# Values estimated by a neural network for real and hypothetical materials (not simulated directly)

When amorphous Sb43Se42Te15 is calculated with ML-r2SCAN with HSE06's shift (remark: a learned potential made the glass; this method failed a lab check), the predicted optical band gap (Tauc) is 1.01 eV.
When VIn7Al8Sb16 (space group I-42m) is calculated with ML-HSE06, the predicted energy gap is 1.09 eV.
We ran ML-r2SCAN on a neutral La vacancy in LaCuAs (space group P63/mmc) (La-rich) and found that its formation enthalpy is 3.22 eV.
When a La2MgZnSe5(100) slab (space group Cmc21) (from the bulk band edges) is calculated with ML-HSE06, the valence band maximum below the vacuum level is 5.34 eV.
When KSr3Mg3H13 (space group Cmc21) is calculated with ML-r2SCAN, the electron effective mass is 0.81 m0.
When BMg3Pt2 (space group Immm) is calculated with ML-r2SCAN, the ω_p is 4.87 eV.
We ran an ML model of an optimally tuned hybrid with spin-orbit coupling on Ba3Sr(O2)4 (space group Cmmm) and found that its predicted energy gap is 5.25 eV.
We ran ML-HSE06 + spin-orbit coupling on InAs/In0.4375Al0.5625As0.5P0.5 on InAs0.8125Sb0.1875(110) (remark: this method failed a lab check) and found that its valence band offset of InAs with respect to In0.4375Al0.5625As0.5P0.5 is 0.16 eV.
When glassy Hf0.56Y0.34Al0.1O1.78 is calculated with ML-r2SCAN+rVV10 (remark: a learned potential made the glass), the mass per unit volume is 7.56 g/cm3.
We ran ML-r2SCAN+rVV10 on strontium stannate (010) with a BaMg2P2(0001) overlayer (remark: this method failed a lab check) and found that its interface separation energy is 2.25 J/m².
When a CaFeOS(10-10) slab (space group P63mc) (from the bulk band edges) is calculated with ML-HSE06, the valence band maximum below the vacuum level is 5.12 eV.
We ran an ML model of a learned potential on amorphous Ge15Sb22Te11Se52 and found that its density (d) is 4.85 g/cm3.
We ran ML-r2SCAN on Sc4CdGa2Bi2O13 (space group Pnma) (at 300 K) and found that its k_L (no isotope scattering) is 2.72 W m⁻¹ K⁻¹.
We ran ML-HSE06 on YTaO4 (space group C2/c) and found that its high-frequency dielectric constant is 4.08.
When Ni2O3 (space group R-3) (temperature: 300) is calculated with ML-r2SCAN, the isotopically pure average lattice thermal conductivity at room temperature (r2SCAN, BTE) is 22.5 W m⁻¹ K⁻¹.
When amorphous SiO2/HfO2 with an oxide layer of 75% Ag and 25% Te is calculated with ML-r2SCAN (remark: a learned potential made the glass; this method failed a lab check; the HfO2 is largely crystalline), the ΔV_th is -0.911 V.
When Y2RhZnC (space group P1) is calculated with ML-r2SCAN, the ω_p is 3.05 eV.
When Rb2SnOS2 (space group Cmc21) is calculated with ML-HSE06 + spin-orbit coupling, the m_h* is 3.7 m0.
We ran ML-r2SCAN on Hf3Au (space group Pm-3n) and found that its formation enthalpy is -0.30 eV atom⁻¹.
When sodium bromide (110) with a rhenium(0001) overlayer is calculated with ML-r2SCAN+rVV10 (remark: this method failed a lab check), the interface separation energy is 0.64 J/m².
When Tl3InO6 (space group R-3) is calculated with ML-r2SCAN, the orientation-averaged linear expansion coefficient α(300 K) is 7.8 ppm/K.
We ran ML-r2SCAN on CoAl3InGa4FeO15 (space group C2/m) and found that its static dielectric constant κ is 11.4.
When Ba2YScS5 (space group Cmc21) is calculated with ML-r2SCAN+rVV10, the shear modulus G is 28.5 GPa.
We ran ML-r2SCAN with HSE06's shift on glassy Ta0.72Ti0.22Hf0.06O2.36 (remark: a learned potential made the glass; this method failed a lab check) and found that its predicted optical band gap (Tauc) is 4.42 eV.